Estimates, from a fitted model

Columns: ML-estimated formation enthalpy per atom [eV/at.]; ML-estimated melting point [K]
P5N6 | -0.15 1035
AgSe | -0.10 867
C4GaNO10 | -1.2 606
AsFe2NaO5 | -1.7 1400
Ni2O7Y3 | -2.9 1847
La5Pt2S12 | -1.8 1690
GeIN | -0.12 935
Ir3W5 | -0.14 2840